None of the values below was calculated or measured; each is a machine-learned estimate of what the named method would yield. Some random noise has been added.

The predicted binding energy (energy released when two neutral defects form a neutral pair) for one B atom in an interstitial position paired with a single Fe interstitial at nearest-neighbour distance in germanium, using surrogate HSE06, is 2.3 eV.
The surrogate HSE06 functional places the neutral-state binding energy for a complex of an added Ag atom on top of the layer and the S vacancy at nearest-neighbour separation in monolayer WS2 at 2.7 eV.
Here the binding energy (separated minus paired, all defects neutral) for a complex of the Na-on-W substitution and the C-on-S substitution at nearest-neighbour separation in bulk 2H-WS2 is given by surrogate HSE06 as 1.10 eV.
This section concerns one Pd atom in an interstitial position at the HfGe (FeB type)/Ge(110) interface (remark: an idealized interface), whose dopant segregation energy (best interface site relative to the semiconductor interior, negative if the interface is preferred) in surrogate r2SCAN is -1.87 eV.
